ML estimates (not calculations)

1. intermetallic Mo5Cr11 (space group Pm): ML-r2SCAN bare plasma frequency ωpl 2.84 eV
2. KNbxSb1−xO3 (x = 0.25)/SrHfO3 interface, strained to YInO3 (001): an ML model of a dielectric-dependent hybrid+SOC (remark: this method failed a lab check) valence band offset Ev(KNb0.25Sb0.75O3) − Ev(SrHfO3) -0.10 eV
3. W2Si3As3TeS3 (space group P-6): ML-r²SCAN+rVV10 estimated band gap Eg 0.91 eV
4. intermetallic TiGaZn2 (space group Fm-3m): ML-r2SCAN electron-phonon resistivity at 300 K 13.2 μΩ cm
5. silver zinc chloride (Ag2ZnCl4) (space group R-3), (10-17) slab: ML-r2SCAN VBM depth below vacuum 6.90 eV
6. intermetallic BaIrAl9 (space group P63/mmc): ML-r2SCAN formation enthalpy -0.39 eV atom⁻¹
7. InxGa1−xAs (x = 0.9375)/GaAs1−xSbx (x = 0.5625) interface, strained to AlSb (001): ML-HSE06+SOC (remark: this method failed a lab check) conduction band offset Ec(GaAs0.4375Sb0.5625) − Ec(In0.9375Ga0.0625As) 0.43 eV
8. Pt(111)–Si-ended La2SiO5(010) interface: ML-r²SCAN+rVV10 with HSE06 band edges barrier height ΦBn 3.19 eV
9. Rh2P/InGaAs2(001) interface: ML-r2SCAN areal energy density of the interface 1.03 J m-2
10. calcium ruthenium manganese carbide (CaRu2Mn2C) (space group P4/mmm): ML-r2SCAN electron-phonon resistivity at 300 K 41.0 μΩ cm
11. scandium chromium molybdenum nitride (Sc3Cr4MoN9) (space group P3m1): ML-r2SCAN bulk modulus B 247 GPa
12. intermetallic Ti4NiFe3 (space group Pmmm): ML-r2SCAN bare plasma frequency ωpl 4.35 eV